Surrogate-model predictions

Calculations on Pm-3m TbMg(111) on Pm-3m NbIr3(111) with estimated r²SCAN+rVV10 yield a work of separation of 3.68 J/m².

Calculations on tantalum monoboride (111) on a cobalt aluminide (100) substrate with estimated r²SCAN+rVV10 yield a work of separation of 6.22 J/m².

Calculations on calcium (110) on a sodium (100) substrate with estimated r²SCAN+rVV10 yield a work of separation of 0.67 J/m².

Calculations on barium fluoride (111) on a hexagonal silicon nitride (0001) substrate with estimated r²SCAN+rVV10 yield a work of separation of 2.43 J/m².

Calculations on Pm-3m FeRh(100) on Pm-3m NdB6(111) with estimated r²SCAN+rVV10 yield a work of separation of 3.14 J/m².

Calculations on lithium (110) on a ruthenium aluminide (111) substrate with estimated r²SCAN+rVV10 yield a work of separation of 2.89 J/m².

Calculations on dititanium oxide (01-11) on a SRO (010) substrate with estimated r²SCAN+rVV10 yield a work of separation of 4.87 J/m².

With estimated r²SCAN+rVV10, we obtain for CaAg (010) on a monoclinic HZO (10-2) [ferroelectric hafnia (210)] substrate (remark: this method failed a lab check: work of separation) a work of separation of 1.9 J/m².

With estimated r²SCAN+rVV10, we obtain for cubic cadmium sulfide (110) on a lithium fluoride (100) substrate a work of separation of 0.25 J/m².

Calculations on PtTe (0001) on a calcium dialuminate (100) substrate with estimated r²SCAN+rVV10 (remark: this method failed a lab check: work of separation) yield a work of separation of 0.4 J/m².

With estimated r²SCAN+rVV10, we obtain for Ba2BiSbO6 (11-20) on a hafnium trisulfide (001) substrate a work of separation of 0.32 J/m².

Calculations on silver (111) on a Zr2InN (0001) substrate with estimated r²SCAN+rVV10 yield a work of separation of 2.99 J/m².

With estimated r²SCAN+rVV10, we obtain for bismuth telluride (0001) on a dysprosium oxytelluride (103) substrate a work of separation of 0.33 J/m².

With estimated r²SCAN+rVV10, we obtain for P-3m1 SiTe2(0001) on Cmcm Ta3N5(001) (remark: this method failed a lab check: work of separation) a work of separation of 0.78 J/m².

With estimated r²SCAN+rVV10, we obtain for yttrium dihydride (111) on a barium hydride bromide (001) substrate (remark: this method failed a lab check: work of separation) a work of separation of 0.29 J/m².

With estimated r²SCAN+rVV10, we obtain for Ta6S (10-1) on a gallium phosphide (110) substrate (remark: this method failed a lab check: work of separation) a work of separation of 2.36 J/m².

With estimated r²SCAN+rVV10, we obtain for tantalum diboride (10-11) on a Ba2ZnBi2 (011) substrate (remark: this method failed a lab check: work of separation) a work of separation of 1.33 J/m².

Calculations on AuSn (0001) on a lithium phosphide (0001) substrate with estimated r²SCAN+rVV10 (remark: this method failed a lab check: work of separation) yield a work of separation of 1.97 J/m².

With estimated r²SCAN+rVV10, we obtain for PrCd (100) on a CaNb2O4 (100) substrate (remark: this method failed a lab check: work of separation) a work of separation of 1.7 J/m².

With estimated r²SCAN+rVV10, we obtain for scandium monosulfide (100) on a strontium tungstate (112) substrate (remark: this method failed a lab check: work of separation) a work of separation of 0.82 J/m².

With estimated r²SCAN+rVV10, we obtain for Zr5Si3 (10-11) on a Sc5Ge3 (10-11) substrate a work of separation of 2.96 J/m².

With estimated r²SCAN+rVV10, we obtain for Nb3S4 (10-10) on a potassium tetrachloroplatinate (001) substrate (remark: this method failed a lab check: work of separation) a work of separation of 1.29 J/m².

With estimated r²SCAN+rVV10, we obtain for Fdd2 Y3Ge5(001) on P63/mmc LaSeF(10-10) (remark: this method failed a lab check: work of separation) a work of separation of 0.97 J/m².

Calculations on K2PtS2 (011) on a thallium indium disulfide (0001) substrate with estimated r²SCAN+rVV10 yield a work of separation of 0.41 J/m².

Calculations on ditungsten carbide (010) on an yttrium orthoaluminate (001) substrate with estimated r²SCAN+rVV10 (remark: this method failed a lab check: work of separation) yield a work of separation of 2.5 J/m².

With estimated r²SCAN+rVV10, we obtain for vanadium monoboride (010) on a lead sulfide (100) substrate (remark: this method failed a lab check: work of separation) a work of separation of 2.41 J/m².

With estimated r²SCAN+rVV10, we obtain for cerium (111) in contact with nickel monosilicide (111) (remark: this method has passed no lab check, and failed one on pairs that react) a work of separation of 3.21 J/m².

Calculations on Fm-3m HoAs(100) on Pm-3m ScPt(111) with estimated r²SCAN+rVV10 yield a work of separation of 1.92 J/m².

Calculations on V3B2 (100) on a rubidium germanium iodide (110) substrate with estimated r²SCAN+rVV10 (remark: this method failed a lab check: work of separation) yield a work of separation of 1.88 J/m².

With estimated r²SCAN+rVV10, we obtain for Cu3Au (110) on a nickel (110) substrate a work of separation of 3.55 J/m².

Calculations on Sr3Ti2O7 (001) on a gallium phosphide (100) substrate with estimated r²SCAN+rVV10 yield a work of separation of 1.24 J/m².

With estimated r²SCAN+rVV10, we obtain for silver subfluoride (01-11) on a chromium monoboride (010) substrate a work of separation of 2.7 J/m².